Estimates, from a fitted model

Columns: ML-estimated refractive index; ML-estimated bulk modulus [GPa]; ML-estimated thermal expansion coefficient α [10⁻⁶/K]; ML-estimated heat of formation [eV per atom]; ML-estimated atomic volume [Å³]
CaZrSi1.97Ge0.03O7 | 1.75 150 3.2 -3.41 12.37
LaTl3Se3 | 3.28 26 17 -1.02 30.0
TeAs0.6P0.4I3F6 | 1.89 12 28 -1.51 24.3
Ca2 Ni1 O4 Zn1 (Fm-3m) | 1.98 130 13 -2.40 11.65
H1 Li1 O3 Ti1 | 2.04 71 17 -2.52 9.25
Br6 K2 Si1 | 1.79 14 39 -1.44 31.2
Cs2CaGeO4 | 1.73 52 18 -2.36 19.60
Ca1 Er2 Se4 | 2.55 59 11 -2.14 26.7
In6 Sn1 Te10 | 3.14 25 13 -0.39 34.9
Fe2 Ge3 O16 Ru4 Ti1 | 2.54 170 5.7 -1.67 11.16
Ba1 Bi2 Ga1 La1 O7 | 2.22 79 10 -2.29 15.93
H12 Ni1 O14 S2 Tl2 | 1.62 26 25 -1.16 10.88
rubidium hexafluorotitanate (Rb2TiF6) | 1.46 24 27 -3.44 16.41
Ag1 K1 N2 Si2 | 2.17 74 13 -0.53 16.98
CsYSe2 | 2.32 39 16 -2.01 32.1
Ca2 Hf1 O6 Sn1 | 1.96 160 8 -3.16 12.57
La2 Mo2 O13 Te2 | 2.07 64 12 -2.30 14.61
Er1 Fe3 In1 Lu3 O12 | 2.19 180 8 -2.81 12.02
Pt0.11Cu0.89O | 2.82 130 9 -0.76 10.58
Cs1 Mo2 Nd1 O8 | 1.91 57 13 -2.54 16.49
Pb2SeO5 | 2.04 42 24 -1.12 16.29
Br1 H5 O5 Te1 Zn1 (Pnma) | 1.76 26 22 -1.08 12.40
Cu3 Eu2 Ge6 O18 | 1.88 100 4.9 -2.03 12.72
Br1 O1 Y1 (P4/nmm) | 1.99 44 18 -3.31 20.1